Si13Sc2Tb9Fe15 | ML-estimated highest optical phonon frequency | 384 cm⁻¹